MoF6 (molybdenum hexafluoride) [No. 62] by ML-r2SCAN → electronic permittivity by r2SCAN 2.34
interface between Er3Si5 and 4H-SiC(0001) by ML-r2SCAN → interface energy 1.34 J/m²
a-SiO2/a-HfO2 (oxide layer: 75% Rb + 25% Tl) by ML-r2SCAN (remark: a learned potential made the glass; this method failed a lab check; the HfO2 is largely crystalline) → threshold shift -1.891 V
K2MnNb6Cl18 [No. 148] by ML-r2SCAN+U+rVV10 (remark: without LO-TO splitting) → highest zone-center phonon 367 cm-1
Ba2CoCl6 [No. 14] by ML-r2SCAN+U+rVV10 → formation energy -2.31 eV/atom
WCr2N [No. 187] by ML-r2SCAN → predicted band gap 0.00 eV
β-Al0.25In0.5Ga1.25O3/β-Al1.25Ga0.75O3 heterojunction, coherently strained to (010)-oriented β-AlGaO3 by an ML model of a dielectric-dependent hybrid + SOC (remark: this method failed a lab check) → electron barrier from the first layer into the second 1.78 eV
In0.75Ga0.25As0.4375P0.1875Sb0.375/In0.6875Ga0.3125As0.6875Sb0.3125 on GaSb(001) by ML-HSE06 + SOC (remark: this method failed a lab check) → electron barrier from the first layer into the second -0.12 eV
Ir3Zr on amorphous HfO2 with 4.5 O/nm² between them by ML-r2SCAN (remark: a learned potential made the glass) → unrelaxed work of separation 3.62 J/m²
BaLaYMgS5 [No. 140] by ML-r2SCAN (remark: without LO-TO splitting) → highest zone-center phonon 421 cm-1
RaNdInO4 [No. 29] by ML-HSE06 → static dielectric constant 19.3
glassy Si0.54Te0.31Ca0.15O1.85 by ML-r2SCAN+rVV10 (remark: a learned potential made the glass) → Young's modulus 55 GPa
Ca5CoBiI4 [No. 72] by ML-HSE06 → predicted band gap 1.43 eV
Al8SbAs7 [No. 216], Mg_{Al} by ML-DD-RSH-CAM (remark: further charges may be stable) → transition level above valence band (0/-1) 0.29 eV
Dy2TeS2 [No. 71], Ag_{Te} by ML-r2SCAN with HSE06 band edges (remark: further charges may be stable; 4f levels left out) → transition level above valence band (0/-1) 1.81 eV
La5AgW4(310) slab [No. 87] by an ML model of the study of adsorption in HSE06 (starting from r2SCAN's structures) → adsorption energy of H by HSE06 -0.93 eV
Ba5Pt2O9 [No. 150], N_{O} by ML-HSE06 (remark: further charges may be stable) → transition level above valence band (0/-1) 1.66 eV
HfMo3Se6I2 [Cmcm] by ML-r2SCAN+rVV10 → formation energy -0.83 eV/atom
tetragonal CoPt(100) on a cubic KCl(110) substrate by ML-r2SCAN+rVV10 with HSE06 band edges (remark: this method failed a lab check) → electron barrier 2.37 eV
Zn13Sb2W3O27 [P1] by ML-r2SCANh (remark: without LO-TO splitting) → highest zone-center phonon 877 cm-1
AlAs [F-43m], Mg on Al's site by ML-r2SCAN with HSE06 band edges (remark: further charges may be stable) → transition level above valence band (0/-1) 0.14 eV
Ba2BiSbO6(111) slab [No. 62] by ML-r2SCAN+U → surface energy 0.77 J/m2
SrCuScSe2S [No. 63], Ge_{Cu} by ML-HSE06 (remark: further charges may be stable) → transition level above valence band (+1/0) 1.49 eV
Ba5Zn [Fmmm] by ML-r2SCAN → plasma frequency 1.86 eV